Estimated by a model fitted to DFT

formula  space group  system  functional  energy barrier for diffusion (excluding formation) [eV]
HfO2  P21/c  C(i) [+2], monoclinic  ML-HSE06  1.37